Estimated by a model fitted to DFT

crystal; space group; case; functional; remark; result
molybdenite (MoS2); P6_3/mmc, #194; Be incorporated on the Mo sublattice next to Mg incorporated on the Mo sublattice (Be_Mo–Mg_Mo); ML-HSE; -; binding energy (positive if they attract) (Be_Mo(-1) + Mg_Mo(-1) → Be_Mo–Mg_Mo(-2)) 0.88 eV
bixbyite In2O3; Ia-3; Be on In's site next to Si on In's site; estimated HSE; shallow levels aren't counted; transition level above valence band (+2/+1) 0.89 eV
3C-SiC; -; Ag incorporated on the Si sublattice next to Be incorporated on the C sublattice (Ag_Si–Be_C); ML-HSE; -; binding energy (positive if they attract) (between neutral defects) 2.51 eV
beta-Si3N4; P6_3/m, #176; P incorporated on the Si sublattice next to S incorporated on the N sublattice (P_Si–S_N); estimated HSE; -; binding energy (positive if they attract) (Fermi level at mid-gap) 0.09 eV
wurtzite GaN; P6_3mc, #186; Lu incorporated on the Ga sublattice next to a N vacancy (Lu_Ga–V_N); surrogate HSE; shallow levels aren't counted; transition level below conduction band (+2/+1) 2.71 eV
HfO2; Pca2_1, #29; C incorporated on the Hf sublattice next to Fe at an interstitial site (C_Hf–Fe_i); surrogate HSE; -; binding energy (positive if they attract) (C_Hf(-4) + Fe_i(-1) → C_Hf–Fe_i(-5)) 2.08 eV
zinc-blende InP; -; F incorporated on the P sublattice next to Mg incorporated on the In sublattice (F_P–Mg_In); ML-predicted HSE; shallow levels aren't counted; transition level above valence band (+1/0) 1.23 eV
diamond cubic Si; -; Mn at an interstitial site next to Ni at an interstitial site (Mn_i–Ni_i); estimated HSE; -; binding energy (positive if they attract) (Fermi level at the conduction band's bottom) 0.34 eV
ordered Hf0.5Zr0.5O2; Pc, #7; P incorporated on the Hf sublattice next to C at an interstitial site (P_Hf–C_i), long-range-ordered alloy; ML-HSE; -; binding energy (positive if they attract) (P_Hf(+1) + C_i(+2) → P_Hf–C_i(+3)) 2.15 eV
corundum (Al2O3); -; Sn incorporated on the Al sublattice next to Zr incorporated on the Al sublattice (Sn_Al–Zr_Al); surrogate HSE; -; binding energy (positive if they attract) (Fermi level at the conduction band's bottom) 1.04 eV
2H-WSe2; P63/mmc; In on W's site next to Re on W's site; surrogate HSE; shallow levels aren't counted; transition level below conduction band (0/-1) 1.26 eV
cubic Y2O3; Ia-3; W on Y's site next to interstitial H; ML-predicted HSE; -; binding energy (positive if they attract) (W_Y(+1) + H_i(+1) → W_Y–H_i(+2)) 0.37 eV
tetragonal SrTiO3; -; As incorporated on the Sr sublattice next to N at an interstitial site (As_Sr–N_i); surrogate HSE; -; binding energy (positive if they attract) (As_Sr(+1) + N_i(-1) → As_Sr–N_i(0)) 1.11 eV
C; Fd-3m, #227; O on a lattice site next to Ni at an interstitial site (O_C–Ni_i); estimated HSE; shallow levels aren't counted; transition level above valence band (0/-1) 3.43 eV
h-BN; P63/mmc; Sn on B's site next to interstitial Cu; estimated HSE; shallow levels aren't counted; transition level above valence band (0/-1) 5.21 eV
zinc-blende CdTe; F-43m; P on Te's site next to interstitial O; estimated HSE; -; binding energy (positive if they attract) (P_Te(-1) + O_i(0) → P_Te–O_i(-1)) 0.44 eV
diamond-cubic Ge; Fd-3m, #227; Mn on a lattice site next to P on a lattice site (Mn_Ge–P_Ge); ML-predicted HSE; shallow levels aren't counted; transition level above valence band (+1/0) 0.19 eV
wurtzite AlN; -; As incorporated on the N sublattice next to Ga incorporated on the Al sublattice (As_N–Ga_Al); ML-HSE; -; binding energy (positive if they attract) (As_N(+2) + Ga_Al(0) → As_N–Ga_Al(+2)) 0.29 eV
tetragonal ZrO2; -; migration of the Co interstitial, q = 0; surrogate HSE; -; migration barrier 1.44 eV
ZnO; P63mc; Pd migration by the interstitial mechanism, wurtzite, charge +2; ML-r²SCAN; -; migration barrier 0.93 eV
α-quartz SiO2; -; Na incorporated on the Si sublattice next to K at an interstitial site (Na_Si–K_i); ML-predicted HSE; shallow levels aren't counted; transition level above valence band (0/-1) 2.7 eV
cuprite Cu2O; -; migration of the Ti interstitial, q = +2; ML-HSE; -; migration barrier 0.9 eV
monoclinic Ga2O3; -; Br incorporated on the O sublattice next to Si incorporated on the Ga sublattice (Br_O–Si_Ga); surrogate HSE; -; binding energy (positive if they attract) (between neutral defects) -0.95 eV
cubic AlAs; -; Ba incorporated on the Al sublattice next to Ga incorporated on the Al sublattice (Ba_Al–Ga_Al); surrogate HSE; -; binding energy (positive if they attract) (Ba_Al(0) + Ga_Al(0) → Ba_Al–Ga_Al(0)) 0.16 eV